# Output of a DFT surrogate

- Ca(HF2)2 (Fddd): ML-r2SCAN hole mass 7.2 m_e
- YTeBr (Pnma): ML-HSE06 estimated band gap 2.31 eV
- ML WSi2N4 on a ZrN(100) electrode: ML-r2SCAN+rVV10 with HSE06 band edges (remark: this method failed a lab check) electron barrier -0.05 eV
- NiAs4Pd4O (P-43n), (321) surface: ML-r2SCAN+rVV10 surface energy 0.83 J/m2
- Tl5BiSe4 (C2/m): ML-r2SCAN+rVV10 hole mass 0.35 m_e
- amorphous Si28.7La4.3Ta2.9O50N14.1: ML-HSE06 (remark: a learned potential made the glass) estimated gap with tail states 4.16 eV
- Ti5SiSb2 (Cmcm), (112) face: ML-r2SCAN+rVV10 surface energy 1.73 J/m2
- AgCa2F6 (P-1): ML-r2SCAN+U hole mass 8.6 m_e
- Cd6SnTe8 (P-42m), (001) face: ML-r2SCAN+rVV10 ionization energy 5.26 eV
- Rb3Ca2H7 (I4/mmm): ML-r2SCAN shear modulus 14.5 GPa
- orthorhombic PdSi(011) on top of orthorhombic InGaN2(100) [wurtzite (11-20)]: ML-r2SCAN+rVV10 with HSE06 band edges (remark: this method failed a lab check) electron barrier -0.13 eV
- hexagonal LaGa2(10-12) on top of PbFCl-type NdOCl(001): ML-r2SCAN+rVV10 with HSE06 band edges (remark: this method failed a lab check; 4f levels left out) electron barrier 1.08 eV
- a-HfO2/largely disordered RuY interface, interfacial oxygen 2 nm⁻²: ML-r2SCAN (remark: a learned potential made the glass; this method failed a lab check) effective work function 3.45 eV
- SrIn2P2 (P6_3/mmc), As incorporated on the P sublattice (AsP), growth conditions giving the lowest defect formation energy: ML-r2SCAN+rVV10 with HSE06 band edges (remark: further charges may be stable) formation energy with Fermi level in mid gap 0.02 eV
- Zr4AuCo3 (P4/mmm): ML-r2SCAN shear modulus 53 GPa
- amorphous germanium-phosphorus (95 at.% Ge and 5 at.% P): ML-r2SCAN+rVV10 (remark: a learned potential made the glass) density 5.26 g/cm³
- Rb2NaRuBr6 (I4/m): ML-r2SCAN+rVV10 mean electron mass 5.7 m_e
- AuAl2 on Si(001): ML-r2SCAN interface energy 1.09 J/m²
- RbMg6Te6P5 (P2), Mg diffusing interstitially, ion charge: 3, path: the easiest: ML-HSE06 on a learned potential's paths migration barrier 0.64 eV
- amorphous Si-Sr-Al-O (cation ratio Si:Sr:Al = 41:38:21): ML-r2SCAN with HSE06's shift (remark: a learned potential made the glass; this method failed a lab check) estimated Tauc gap 5.96 eV
- MgHg(SeH)SeCl (P2_1/m): ML-HSE06+D3 energy of formation -0.82 eV/atom
- Sc5Nb5GaN7 (P4/mmm), (112) surface: ML-r2SCAN surface energy 1.80 J/m2
- C17H15N2O2 (Cc): ML-r2SCAN+rVV10 energy of formation -0.09 eV/atom
- Fr4Mg3F10 (I4/mmm): ML-HSE06 estimated band gap 7.86 eV